Estimated by a model fitted to DFT

α-Al$_2$O$_3$, (P$_{Al}$ + Mn$_{i}$) complex
functional: ML-HSE06
remark: shallow levels aren't counted
(3+/1+) level relative to the valence band maximum: 3.84 eV

GaN (gallium nitride), (Ge$_{Ga}$ + Ta$_{Ga}$) complex
functional: ML-HSE06
complex binding energy ((Ge$_{Ga}$-Ta$_{Ga}$)$^{2+}$ from Ge$_{Ga}^{1+}$ + Ta$_{Ga}^{1+}$, energy released on pairing): -0.38 eV

monoclinic HfO$_2$ (space group P2$_1$/c, No. 14), (Si$_{O}$ + Zr$_{Hf}$) complex
functional: ML-predicted HSE06
remark: shallow levels aren't counted
(0/1−) level relative to the valence band maximum: 3.31 eV

monoclinic Ga$_2$O$_3$, (Mg$_{Ga}$ + Na$_{i}$) complex
functional: ML-estimated HSE06
remark: shallow levels aren't counted
(1+/0) level relative to the valence band maximum: 0.44 eV

tetragonal SrTiO$_3$ (space group I4/mcm, No. 140), (La$_{Ti}$ + N$_{i}$) complex
functional: ML-predicted HSE06
remark: shallow levels aren't counted
(1−/2−) level relative to the valence band maximum: 2.18 eV

InGaZnO4 (space group P2/m), Ge on In's site next to Sr on In's site, an ordered alloy
functional: ML-estimated HSE06
complex binding energy (neutral pair from neutral constituents, energy released on pairing): 3.06 eV

wurtzite ZnO (space group P63mc), Ge on Zn's site next to Sn on Zn's site
functional: ML-predicted HSE06
remark: shallow levels aren't counted
(1+/0) level relative to the valence band maximum: 2.53 eV

GaAs (gallium arsenide), (Be$_{Ga}$ + Ni$_{i}$) complex
functional: surrogate HSE06
complex binding energy (Fermi level at the valence band maximum, energy released on pairing): 0.81 eV

bixbyite In2O3 (space group Ia-3), Cd on In's site next to interstitial F
functional: ML-predicted HSE06
complex binding energy (neutral pair from neutral constituents, energy released on pairing): 0.45 eV

rutile SnO2 (space group P42/mnm), Lu on Sn's site next to Y on Sn's site
functional: ML-predicted HSE06
complex binding energy (neutral pair from neutral constituents, energy released on pairing): 0.76 eV

α-quartz SiO$_2$, (Al$_{Si}$ + C$_{i}$) complex
functional: estimated HSE06
remark: shallow levels aren't counted
(0/1−) level's depth below the conduction band minimum: 3.08 eV

A-type La$_2$O$_3$, (Hf$_{La}$ + Mn$_{i}$) complex
functional: estimated HSE06
remark: shallow levels aren't counted
(2+/1+) level relative to the valence band maximum: 3.44 eV

sphalerite SeZn, zinc-site potassium next to selenium-site sulfur
functional: ML-predicted HSE06
remark: shallow levels aren't counted
(1+/0) level relative to the valence band maximum: 0.15 eV

cuprite (Cu$_2$O), (C$_{i}$ + Mn$_{i}$) complex
functional: estimated HSE06
remark: shallow levels aren't counted
(0/1−) level relative to the valence band maximum: 2.01 eV

AlN (aluminum nitride), (Fe$_{Al}$ + N$_{i}$) complex
functional: ML-predicted HSE06
complex binding energy (Fermi level at the valence band maximum, energy released on pairing): 0.11 eV

hexagonal GeO$_2$, (In$_{Ge}$ + N$_{i}$) complex
functional: ML-estimated HSE06
complex binding energy (Fermi level at the conduction band minimum, energy released on pairing): -1.18 eV